Machine-learning estimates, not calculations

With surrogate DFT-r2SCAN, we obtain for interstitial vanadium diffusion in SnO (space group P4/nmm, No. 129) (tetragonal, +5 charge state) a migration barrier of 1.14 eV.
Calculations on interstitial H next to interstitial Ni in α-quartz GeO2 (space group P3121) with surrogate DFT-HSE06 yield a complex binding energy (n-type limit, E$_{F}$ = E$_{c}$, energy cost of separating the pair) of 0.63 eV.
With estimated DFT-HSE06, we obtain for the $\mathrm{Na_{i}}$-$\mathrm{Hf_{Zn}}$ complex in ZnGaInO$_{4}$ (space group P2/m, No. 10) (long-range-ordered alloy) a complex binding energy (($\mathrm{Hf_{Zn}}$–$\mathrm{Na_{i}}$) (q = +3) from $\mathrm{Hf_{Zn}}$ (q = +2) + $\mathrm{Na_{i}}$ (q = +1), energy cost of separating the pair) of -0.6 eV.
With ML-DFT-HSE06, we obtain for the $\mathrm{Na_{Si}}$-$\mathrm{Ge_{Si}}$ complex in 3C-SiC (space group F$\bar{4}$3m, No. 216) (remark: shallow levels aren't counted) an acceptor ionization energy (0/-) of 0.68 eV.
Calculations on the $\mathrm{Mn_{i}}$-$\mathrm{Nb_{Hf}}$ complex in baddeleyite-type HfO$_{2}$ with surrogate DFT-HSE06 yield a complex binding energy (($\mathrm{Nb_{Hf}}$–$\mathrm{Mn_{i}}$) (q = -1) from $\mathrm{Nb_{Hf}}$ (q = 0) + $\mathrm{Mn_{i}}$ (q = -1), energy cost of separating the pair) of 0.55 eV.
With surrogate DFT-r2SCAN, we obtain for $\mathrm{B_{i}}$ diffusion in Al$_{5}$Y$_{3}$O$_{12}$ (space group Ia$\bar{3}$d, No. 230) (garnet, +1 charge state) a migration barrier of 1.26 eV.
Calculations on interstitial Cl next to interstitial F in diamond cubic Si (space group Fd-3m) with surrogate DFT-HSE06 yield a complex binding energy (neutral defects, energy cost of separating the pair) of 1.94 eV.
Calculations on the $\mathrm{Vac_{Mg}}$-$\mathrm{Sn_{Mg}}$ complex in MgO (space group Fm$\bar{3}$m, No. 225) with ML-DFT-HSE06 (remark: shallow levels aren't counted) yield a double donor level (2+/+) above E$_{v}$ of 0.05 eV.
With ML-estimated DFT-r2SCAN, we obtain for vacancy-mediated chlorine diffusion on the oxygen sublattice in Y$_{2}$O$_{3}$ (space group Ia$\bar{3}$, No. 206) (bixbyite, +3 charge state) a migration barrier of 1.77 eV.
Calculations on vanadium migration by the interstitial mechanism in ZrO2 (space group P21/c) (monoclinic, charge 0) with ML-DFT-r2SCAN yield a migration barrier of 2.43 eV.
Calculations on the $\mathrm{O_{Te}}$-$\mathrm{Ca_{Zn}}$ complex in zinc blende ZnTe with ML-DFT-HSE06 yield a complex binding energy (($\mathrm{Ca_{Zn}}$–$\mathrm{O_{Te}}$) (q = 0) from $\mathrm{Ca_{Zn}}$ (q = 0) + $\mathrm{O_{Te}}$ (q = 0), energy cost of separating the pair) of 0.72 eV.
Calculations on I on O's site next to interstitial Li in beta-Ga2O3 (space group C2/m) with ML-DFT-HSE06 yield a complex binding energy (Fermi level at the host's own trapped hole's level, energy cost of separating the pair) of -0.65 eV.